Estimated by a model fitted to DFT

h-BN in P6₃/mmc, No. 194, Cl-H pair (Cl_N–Hᵢ) / surrogate HSE06 hybrid DFT / binding energy (positive if they attract) (between neutral defects): 3.83 eV
4H-SiC in P6₃mc, No. 186, Be-Ru pair (Be_Si–Ru_Si) / estimated HSE06 hybrid DFT / binding energy (positive if they attract) (Be_Si(-1) + Ru_Si(+1) → Be_Si–Ru_Si(0)): 1.8 eV
hexagonal GaN, Cd-Cl pair (Cd_Ga–Cl_N) / surrogate HSE06 hybrid DFT / binding energy (positive if they attract) (Cd_Ga(-1) + Cl_N(+2) → Cd_Ga–Cl_N(+1)): 1.36 eV
Hf1 O2 in Pca2₁, No. 29, W-vacancy pair (W_Hf–V_O) / surrogate HSE06 hybrid DFT / binding energy (positive if they attract) (between neutral defects): 0.81 eV
w-AlN, N-Na pair (Nᵢ–Naᵢ) / ML-HSE06 hybrid DFT / binding energy (positive if they attract) (between neutral defects): 4.12 eV
bixbyite In2O3 in Ia-3, Al on In's site next to Ca on In's site / ML-HSE06 hybrid DFT / binding energy (positive if they attract) (between neutral defects): 0.44 eV
ordered Hf₀.₅Zr₀.₅O₂ in Pc, No. 7, Na-Ta pair (Na_Zr–Ta_Hf), an ordered alloy / surrogate HSE06 hybrid DFT / binding energy (positive if they attract) (Na_Zr(+1) + Ta_Hf(+1) → Na_Zr–Ta_Hf(+2)): 0.12 eV
α-quartz SiO2 in P3221, Se on O's site next to interstitial Si / ML-HSE06 hybrid DFT (remark: shallow levels aren't counted) / transition level above valence band (+3/+2): 0.08 eV
theta-Al₂O₃, Li-Be pair (Li_Al–Beᵢ) / ML-predicted HSE06 hybrid DFT (remark: shallow levels aren't counted) / transition level above valence band (+1/0): 0.58 eV
monoclinic ZrO₂ in P2₁/c, No. 14, In-Li pair (In_Zr–Li_Zr) / ML-HSE06 hybrid DFT / binding energy (positive if they attract) (In_Zr(-1) + Li_Zr(+1) → In_Zr–Li_Zr(0)): 0.86 eV
diamond (C), Be-Cu pair (Be_C–Cuᵢ) / estimated HSE06 hybrid DFT / binding energy (positive if they attract) (Fermi level at the conduction band's bottom): 1.3 eV
Ga1 In1 O4 Zn1 in P2/m, No. 10, N-Mn pair (N_O–Mnᵢ), an ordered alloy / ML-predicted HSE06 hybrid DFT (remark: shallow levels aren't counted) / transition level above valence band (+2/+1): 1.69 eV
β-Si₃N₄, Mgᵢ diffusion, neutral / ML-estimated HSE06 hybrid DFT / migration barrier: 0.34 eV
wurtzite ZnO in P63mc, B on Zn's site next to N on O's site / ML-HSE06 hybrid DFT / binding energy (positive if they attract) (B_Zn(+1) + N_O(0) → B_Zn–N_O(+1)): 0.38 eV
c-Si, P-Li pair (P_Si–Liᵢ) / estimated HSE06 hybrid DFT (remark: shallow levels aren't counted) / transition level above valence band (+2/0): 0.87 eV
cubic GaP, F-O pair (F_P–O_P) / estimated HSE06 hybrid DFT (remark: shallow levels aren't counted) / transition level above valence band (+1/0): 1.43 eV